Approximate values: calculated results with some random noise added.

Approximate r2SCAN with HSE06 band edges hole barrier for CrSi/Si(110), with interfacial Li (remark: this method failed its lab check): about 0.94 eV.
For the N-vacancy pair (N_O–V_Al) in sapphire (Al2O3) (remark: N_O–v_Al(+2) can rearrange into a lower defect; N_O–v_Al(+1) can rearrange into a lower defect; N_O–v_Al can rearrange into a lower defect), approximate HSE06 gives the transition level above valence band (+2/+1) as 2.02 eV.
Note on Mg on Si's site next to interstitial K in alpha-quartz SiO2 (P3221): binding energy (positive if they attract) (Mg_Si(-2) + K_i(+1) → Mg_Si–K_i(-1)) with approximate PBE0 is about 2.87 eV.
For InP/MgS0.125Se0.875 on InP(110) (remark: this method failed a lab check: barrier for electrons), the approximate HSE06 + SOC electron barrier from the first layer into the second is 1.1 eV.
The predicted energy relative to the main interface site (in place of Ga, in the second atomic layer of GaSb) for InAs on (001) GaSb with Mg substitution for Ga at the interface (1.33×10¹⁴ per cm²), using approximate r²SCAN, is 0.02 eV.
System: the TbZn(100)/Ca4P2O(001) interface (remark: this method failed a lab check: work of separation); functional: approximate r2SCAN+rVV10; work of separation: about 1.64 J/m².
With exchange and correlation described by approximate r²SCAN, the unrelaxed work of separation for the crystalline WAlN2/a-HfO2 interface, interfacial oxygen 2 nm⁻² (remark: a learned potential made the glass) is 3.77 J/m².
Q: What is the approximate PBE0 binding energy (positive if they attract) (F_O(-1) + F_O(+1) → F_O–F_O(0)) for the F-F pair (F_O–F_O) in sinoite (Si2N2O)? A: 0.8 eV.
The short answer is that the approximate HSE06 transition level above valence band (0/-1) for the C-vacancy pair (C_Si–V_Si) in beta-SiC (remark: C_Si–v_Si can rearrange into a lower defect) is about 1.3 eV.
